{"formula": "monoclinic Rh2Pd2CsO8", "sg": "P2_1/m", "case": "neutral O monovacancy (VO), O-rich regime", "xc": "ML-r²SCAN", "defect formation enthalpy ΔH_f [eV]": 1.63}
{"formula": "tetragonal Rh2InGe2", "sg": "I4/mmm", "case": "interstitial Ge (Ge_i) diffusion, path: the easiest", "xc": "ML-r2SCAN on a learned potential's paths", "activation energy for migration [eV]": 0.48}
{"formula": "trigonal BiGeSe3", "sg": "P-31m", "xc": "ML-r2SCAN+rVV10", "average lattice thermal conductivity κ_L at 300 K without isotope scattering (Boltzmann transport equation, r2SCAN) [W m⁻¹ K⁻¹]": 2.60}
{"formula": "orthorhombic SnZrCdS4", "sg": "Imma", "xc": "ML-r²SCAN", "shear modulus [GPa]": 19.0}
{"formula": "tetragonal ThSi4", "sg": "I4/mmm", "xc": "ML-PBEsol", "bulk elastic modulus [GPa]": 107}
{"formula": "amorphous As75La25 oxynitride with 28% N", "xc": "ML-HSE06", "remark": "a learned potential made the glass", "estimated energy gap including band tails [eV]": 3.60}
{"formula": "orthorhombic KCsS (100) surface", "sg": "Pnma", "xc": "ML-r²SCAN", "ionization potential [eV]": 2.48}
{"formula": "ScAlRu2O8", "sg": "P-3m1", "case": "(01-12) surface, from the bulk band edges", "xc": "ML-HSE06", "ionization potential [eV]": 7.64}
{"formula": "trigonal Zn5Te4S", "sg": "P3m1", "xc": "ML-G0W0 with spin-orbit coupling", "estimated band gap E_g [eV]": 1.36}
{"formula": "orthorhombic NpNaSbS4", "sg": "Imma", "xc": "ML-r2SCAN+rVV10", "electron band mass [m_0]": 10.9}
{"formula": "NbC (100)/monolayer α-In2Se3 (octahedral In down) contact", "xc": "ML-r2SCAN+rVV10 with HSE06 band edges", "remark": "this method failed a lab check", "n-type barrier height [eV]": -0.53}
{"formula": "Ru (0001)/In2Ge2O7 (110)", "xc": "ML-r2SCAN+rVV10 with HSE06 band edges", "remark": "this method failed a lab check", "n-type barrier height [eV]": 0.22}